Q: What does ML-HSE give for SrAu<sub>2</sub>(SeO<sub>4</sub>)<sub>4</sub> [C2, no. 5]?
A: The electronic permittivity is 3.09.

Q: What does ML-HSE give for NaC<sub>5</sub>AsO [R3m, no. 160]?
A: The electronic permittivity is 4.37.